# Predictions of a model fitted to DFT for known or invented materials (not first-principles results)

Task: estimate the ML-r²SCAN result for amorphous Si52Sc25Ta23 oxide (remark: a learned potential made the glass).
Answer: per-atom formation energy -3.1 eV per atom

Task: estimate the ML-r2SCAN+D3 result for Ge31Si7Se62 glass (at.%) (remark: a learned potential made the glass).
Answer: per-atom formation energy -0.2 eV per atom

Task: estimate the ML-r²SCAN result for amorphous S92Sc8 oxide (remark: a learned potential made the glass).
Answer: per-atom formation energy -2.1 eV per atom

Task: estimate the ML-r²SCAN result for amorphous Si84Al16 oxide (remark: a learned potential made the glass).
Answer: per-atom formation energy -2.9 eV per atom

Q: What does ML-r²SCAN give for amorphous Si73La15Y12 oxide (remark: a learned potential made the glass)?
A: The per-atom formation energy is -3.1 eV per atom.

Task: estimate the ML-r²SCAN result for SiO2–Ta2O5 glass (89.5 mol% SiO2, 10.5 mol% Ta2O5) (remark: a learned potential made the glass).
Answer: per-atom formation energy -2.9 eV per atom

Task: estimate the ML-r2SCAN+D3 result for Ge23Si14As20S43 glass (at.%) (remark: a learned potential made the glass).
Answer: per-atom formation energy -0.3 eV per atom

Q: What does ML-r2SCAN+D3 give for amorphous Ge26As31Se34Te9 (remark: a learned potential made the glass)?
A: The per-atom formation energy is 0.0 eV per atom.

Task: estimate the ML-r2SCAN+D3 result for Si56S44 glass (at.%) (remark: a learned potential made the glass).
Answer: per-atom formation energy -0.4 eV per atom

Task: estimate the ML-r²SCAN result for Si0.71Al0.19Sc0.1O1.26N0.4 glass (remark: a learned potential made the glass).
Answer: per-atom formation energy -2.5 eV per atom

Q: What does ML-r²SCAN give for Al2O3–SiO2–Y2O3 glass (40.1 mol% Al2O3, 54 mol% SiO2, 5.8 mol% Y2O3) (remark: a learned potential made the glass)?
A: The per-atom formation energy is -3.1 eV per atom.

Task: estimate the ML-r²SCAN result for La2O3–SiO2–Sc2O3 glass (37.1 mol% La2O3, 60.1 mol% SiO2, 2.8 mol% Sc2O3) (remark: a learned potential made the glass).
Answer: per-atom formation energy -3.4 eV per atom

Q: What does ML-r2SCAN+D3 give for Sb20Se32S48 glass (at.%) (remark: a learned potential made the glass)?
A: The per-atom formation energy is 0.0 eV per atom.

Q: What does ML-r2SCAN+D3 give for amorphous As47Sb20S20Se13 (remark: a learned potential made the glass)?
A: The per-atom formation energy is 0.0 eV per atom.

Q: What does ML-r²SCAN give for Ga0.81Y0.1Ta0.09O1.14N0.3 glass (remark: a learned potential made the glass)?
A: The per-atom formation energy is -2.1 eV per atom.

Q: What does ML-r2SCAN+D3 give for Si8Sb17S75 glass (at.%) (remark: a learned potential made the glass)?
A: The per-atom formation energy is -0.2 eV per atom.

Q: What does ML-r²SCAN give for amorphous La49Al32Si19 oxide (remark: a learned potential made the glass)?
A: The per-atom formation energy is -3.4 eV per atom.

Task: estimate the ML-r²SCAN result for SiO2–MgO glass (86 mol% SiO2, 14 mol% MgO) (remark: a learned potential made the glass).
Answer: per-atom formation energy -2.9 eV per atom

Task: estimate the ML-r2SCAN+D3 result for Ge20Si11Se69 glass (at.%) (remark: a learned potential made the glass).
Answer: per-atom formation energy -0.2 eV per atom

Task: estimate the ML-r²SCAN result for amorphous Se68Sc16Mg16 oxide (remark: a learned potential made the glass).
Answer: per-atom formation energy -2.0 eV per atom

Q: What does ML-r2SCAN+D3 give for Si18As34Te28Se20 glass (at.%) (remark: a learned potential made the glass)?
A: The per-atom formation energy is 0.0 eV per atom.

Q: What does ML-r2SCAN+D3 give for amorphous Ge26Te59Se15 (remark: a learned potential made the glass)?
A: The per-atom formation energy is 0.0 eV per atom.

Task: estimate the ML-r2SCAN+D3 result for As23Se13S64 glass (at.%) (remark: a learned potential made the glass).
Answer: per-atom formation energy 0.0 eV per atom

Q: What does ML-r²SCAN give for SiO2–Y2O3–Ta2O5 glass (60.1 mol% SiO2, 30.8 mol% Y2O3, 9.1 mol% Ta2O5) (remark: a learned potential made the glass)?
A: The per-atom formation energy is -3.3 eV per atom.